Please note that all values here are machine-learned estimates of the indicated method's results, not actual calculations or measurements. Some random noise has been added.

With exchange and correlation described by surrogate HSE06, the pair binding energy for one Pd atom in an interstitial position and Ag occupying one Ge site on neighbouring sites in SiGe (F-43m) (remark: all defects neutral) is about 1.54 eV.
The surrogate HSE06 data give the neutral-interstitial binding energy for the vacancy-centred B2V cluster in silicon with interstitial S attached as 5.8 eV.
The surrogate HSE06 number for the binding energy (energy released when two neutral defects form a neutral pair) of Mn at a site normally held by Ge directly beside the Cr interstitial in Ge (Fd-3m) is 2.5 eV.
Evaluating the interstitial binding energy (relative to the existing neutral cluster and a distant neutral interstitial, positive if bound) for an extra W atom between lattice sites added to a vacancy decorated with three N on adjacent substitutional sites in germanium with surrogate HSE06 gives 4.1 eV.
At the surrogate HSE06 level, the binding energy (cost of moving the two defects far apart, all species neutral) for an extra Zr atom between lattice sites adjacent to Cr at a site normally held by Ge in Ge (Fd-3m) is 2.2 eV.
As for a defect pair in silicon with Pd on a host lattice site next to Cl substituting for Si, the association energy (energy released on pairing, with all species neutral) with surrogate HSE06 comes out at about 2.1 eV.
Estimated neutral-interstitial binding energy for the complex formed when the Ti interstitial joins the vacancy-centred Ga2V cluster in germanium (surrogate HSE06): 2.4 eV.
Turning to an extra Li atom between lattice sites attached to a vacancy with two S on neighbouring lattice sites in Ge (Fd-3m), the surrogate HSE06 capture energy (drop in energy on adding one neutral interstitial to the neutral cluster) amounts to about 2.1 eV.
The attachment energy (one extra neutral interstitial joining a neutral cluster, positive if bound) that surrogate HSE06 assigns to an extra Al atom between lattice sites added to a single S3V defect in silicon is about 2.75 eV.
In the surrogate HSE06 description of the Ni_i defect trapped by the S4V complex in germanium (remark: all defects neutral), the binding energy of the added interstitial is about 1.6 eV.
The surrogate HSE06 result for the neutral complex binding energy of the Co interstitial immediately neighbouring a single Sc atom replacing Si in Si is about 1.6 eV.
For the nearest-neighbour pair of the O-on-Ge substitution and S occupying one Si site in SiGe (F-43m), the association energy (energy released on pairing, with all species neutral) expected from surrogate HSE06 is about 2.4 eV.
For the binding energy of a single Na atom replacing Si next to one In atom in place of a host Si atom in SiGe, ordered as zinc blende (the real alloy is random) (remark: all defects neutral), surrogate HSE06 yields about 0.3 eV.
The stepwise interstitial binding energy obtained with surrogate HSE06 for the B_i defect added to a cluster of two Si substituted next to a vacancy in Ge (Fd-3m) (remark: all defects neutral) is 5.88 eV.
The table lists the surrogate HSE06 pair binding energy (neutral charge states, negative if unbound) for SiGe (F-43m) with a single As atom replacing Si sitting right next to a single B atom replacing Si as 1.37 eV.
For a defect pair in SiGe with C substituting for Ge next to Li at an interstitial site, the complex binding energy (sum of the two neutral formation energies minus that of the neutral pair) at the surrogate HSE06 level of theory is 0.2 eV.
